Task: estimate the ML-r²SCAN and r²SCAN+rVV10 result for MgSe4SnZn in I-4.
Answer: electronic contribution to the dielectric constant 6.23

Q: What does ML-r²SCAN+rVV10 with HSE06 band edges give for monolayer phosphorene on Pd(110) (remark: this method failed a lab check)?
A: The n-type SBH is 0.59 eV.

Q: What does ML-r²SCAN+rVV10 give for trigonal SrSb2O6(11-20) with a trigonal Ta2N(11-2-1) overlayer (remark: this method failed a lab check)?
A: The work of separation per unit area is 4.25 J/m2.

Task: estimate the ML-r²SCAN result for ZnTa on amorphous SiO2 (remark: a learned potential made the glass; this method failed a lab check).
Answer: effective work function 4.02 eV

Task: estimate the ML-r²SCAN result for a neutral V_Er center in Au2ErTm in Amm2 (in the erbium-rich limit).
Answer: energy of formation 2.89 eV

Task: estimate the ML-HSE06 with spin–orbit coupling result for In0.1875Ga0.8125N/Al0.625Ga0.375As on GaN(0001) (remark: this method failed a lab check).
Answer: valence-band offset (In0.1875Ga0.8125N minus Al0.625Ga0.375As) -0.34 eV

Q: What does ML-GGA-PBEsol give for the (21-30) surface of Hf3In2N3Ti2 in P6_3/m?
A: The γ_surf is 1.86 J/m2.

Q: What does ML-r²SCAN+rVV10 give for Ho4N3 in I4/mmm?
A: The formation energy from the elements is -1.77 eV per atom.

Task: estimate the ML-HSE result for ordered K0.2Na0.8Br in C2/m.
Answer: estimated E_g 5.46 eV

Task: estimate the ML-HSE06 with spin–orbit coupling result for the MgS0.3125Te0.6875/Zn0.3125Mg0.6875Se0.3125Te0.6875 heterojunction, pseudomorphic on CdTe(001) (remark: this method failed a lab check).
Answer: conduction-band offset (Zn0.3125Mg0.6875Se0.3125Te0.6875 minus MgS0.3125Te0.6875) -0.19 eV

Task: estimate the ML-r²SCAN with HSE06 band edges result for ScB12/Si(111) (remark: this method failed a lab check).
Answer: n-type SBH 0.42 eV

Task: estimate the ML-r²SCAN result for Cs2H6LiP4RhRu in P2_1.
Answer: direction-averaged phonon thermal conductivity of the isotopically pure crystal at 300 K from the Boltzmann transport equation with r2SCAN 1.18 W/mK

Task: estimate the ML-r²SCAN result for Ge3RuV in I4mm.
Answer: formation energy from the elements -0.14 eV per atom

Task: estimate the ML-HSE result for the (100) surface of LuRhO3 in Pnma (from the bulk band edges).
Answer: IP 5.77 eV

Q: What does ML-r²SCAN give for the (001) surface of BeGa2K2S4Se in P-1?
A: The O adsorption energy (r2SCAN) is 1.92 eV.

Q: What does ML-r²SCAN give for FeCo4Ga3 in P4/mmm?
A: The bulk elastic modulus is 188 GPa.

Q: What does ML-r²SCAN with HSE06 band edges give for Ni3Sb/Ge(100) (remark: this method failed a lab check)?
A: The n-type SBH is 0.61 eV.

Task: estimate the ML-r²SCAN result for PdRuScZn in Pmmm.
Answer: intraband plasma frequency 4.65 eV

Q: What does ML-r²SCAN give for BaCuS3Sm in Cmcm?
A: The electron band mass is 0.61 mₑ.

Q: What does ML-r²SCAN give for a neutral V_Zn center in Cu2Se4SnZn in I-42m (in the zinc-rich limit)?
A: The energy of formation is 1.59 eV.

Q: What does an ML model of a learned potential give for (SrO)0.511(SiO2)0.402(Ta2O5)0.049(Y2O3)0.038 glass?
A: The density is 4.25 g/cc.

Q: What does ML-r²SCAN with HSE06 band edges give for a H_i center in O20Sn7Ti3 in Cmmm (at the allowed chemical potentials that minimize its formation energy) (remark: further charges may be stable)?
A: The formation energy with the Fermi level at midgap is -0.20 eV.

Task: estimate the ML-r²SCAN+rVV10 result for CuZn(110) on NbN(001) (rock salt structure) (remark: this method failed a lab check).
Answer: interface separation energy 1.85 J/m2

Q: What does ML-G0W0 with spin-orbit coupling give for Au2Ca5N7NbSi in C2?
A: The estimated E_g is 2.20 eV.